Rough figures, taken from calculations and perturbed at random.

Approximate HSE06 trap level E$_t$ − E$_v$ (−1/−3) for a pair made of carbon incorporated on the oxygen sublattice and fluorine incorporated on the oxygen sublattice in α-aluminum(III) oxide (remark: C_O–F_O(-1) has rearranged away from the named sites): about 7.53 eV.
For the trap level E$_t$ − E$_v$ (0/−1) for Li on Ga's site next to interstitial H in wurtzite GaN (P63mc), the approximate HSE06 value is 0.2 eV.
Q: What is the approximate r²SCAN trap level E$_t$ − E$_v$ (0/−2) for a pair made of yttrium incorporated on the germanium sublattice and yttrium incorporated on the germanium sublattice in quartz-type germanium(IV) oxide (remark: Y_Ge–Y_Ge(-2) has rearranged away from the named sites)? A: about 2.25 eV.
Q: What is the approximate HSE06 trap level E$_t$ − E$_v$ (+1/0) for magnesium incorporated on the silicon sublattice in quartz (silicon(IV) oxide) (P3$_2$21) (remark: the host may rearrange around Mg_Si(+1); a lower state of Mg_Si(+1) may be missing; the host may rearrange around Mg_Si(0))? A: about 1.2 eV.
Question: For a pair made of hafnium incorporated on the aluminum sublattice and nitrogen incorporated on the oxygen sublattice in α-aluminum(III) oxide (R$\bar{3}$c), what is the trap level E$_t$ − E$_v$ (+1/0) in approximate HSE06? Answer: 2.91 eV.
In approximate PBE0, the trap level E$_t$ − E$_v$ (+1/0) associated with a pair made of lutetium incorporated on the hafnium sublattice and lithium in an interstitial position in monoclinic hafnium(IV) oxide (P2$_1$/c) is about 0.75 eV.
